These calculated values have been blurred a little, so none is exact

{"formula": "4H-SiC", "case": "single Cl atom replacing C and one C atom in place of a host Si atom side by side", "xc": "approximate HSE06", "remark": "C_Si–Cl_C can rearrange into a lower defect", "ε(+1/0) − E_V [eV]": 2.61}